{"compound": "monolayer PdSe2 on NbC(100)", "method": "ML-r2SCAN+rVV10", "rigid work of separation [J m⁻²]": 1.24}
{"compound": "monolayer WSSe (Se side down) on TiN(100)", "method": "ML-r2SCAN+rVV10", "rigid work of separation [J m⁻²]": 0.55}
{"compound": "monolayer WSSe (Se side down) on Sb(0001)", "method": "ML-r2SCAN+rVV10", "rigid work of separation [J m⁻²]": 0.25}
{"compound": "ML ZrNCl supported on Re(0001)", "method": "ML-r2SCAN+rVV10", "rigid work of separation [J m⁻²]": 0.45}
{"compound": "ML PtTe2 supported on Ti2CCl2", "method": "ML-r2SCAN+rVV10", "rigid work of separation [J m⁻²]": 0.22}
{"compound": "monolayer BiOBr on ZrSiSe", "method": "ML-r2SCAN+rVV10", "rigid work of separation [J m⁻²]": 0.22}
{"compound": "ML InSe supported on Zn(0001)", "method": "ML-r2SCAN+rVV10", "rigid work of separation [J m⁻²]": 0.35}
{"compound": "ML BiOBr supported on 1T-TaSe2", "method": "ML-r2SCAN+rVV10", "rigid work of separation [J m⁻²]": 0.23}